However they are worded, all statements below give machine-learned estimates of the named method's results, not calculations or measurements. Some random noise has been added.

The short answer is that the surrogate r2SCAN meta-GGA segregation energy (dopant energy at the best interface site minus that inside the semiconductor) for the titanium interstitial at the silicon(111) face beneath a layer of ruthenium (remark: an idealized interface) is about -2.84 eV.
The surrogate r2SCAN meta-GGA data give the interfacial segregation energy (energy at the preferred interface site, taking the semiconductor interior as zero) for the zirconium disilicide (C49)/germanium(111) interface with the sulfur-on-Ge substitution (remark: an idealized interface) as -4.2 eV.
For reference, the surrogate r2SCAN meta-GGA minimum segregation energy (interface minus semiconductor interior, at the most favourable site) for the magnesium-on-Si substitution at an interface site in the lutetium monosilicide/SiGe(001) stack (remark: an idealized interface) is -1.6 eV.
The predicted interfacial dopant segregation energy for substitutional tin on the Si site at the interface between MoNi4 and silicon(111) (remark: an idealized interface), using surrogate r2SCAN meta-GGA, is about -0.40 eV.
Modelling substitutional germanium at the buried interface of VCoSi-covered silicon(111) (remark: an idealized interface) with surrogate r2SCAN meta-GGA, one finds that the interface segregation energy (lowest-energy interface site minus semiconductor bulk site) is -0.13 eV.
We consider the sodium interstitial at an interface site in the palladium/silicon(111) stack (remark: an idealized interface), for which the surrogate r2SCAN meta-GGA interface segregation energy (lowest-energy interface site minus semiconductor bulk site) is -1.4 eV.
Evaluating the best-site segregation energy (interface minus semiconductor interior) for one nickel atom in an interstitial position at the buried interface of a-Al2O3-covered Si3Ge(001) (remark: an idealized interface; a learned potential made the glass) with surrogate r2SCAN meta-GGA gives -0.9 eV.
The surrogate r2SCAN meta-GGA data give the segregation energy per dopant atom for the As_Si substitutional defect at the boundary between silicon(001) and a film of tungsten (bcc) (remark: an idealized interface) as about -0.7 eV.
The segregation energy per dopant atom obtained with surrogate r2SCAN meta-GGA for substitutional arsenic at an interface site in the scandium/germanium(110) stack (remark: an idealized interface) is about -1.6 eV.
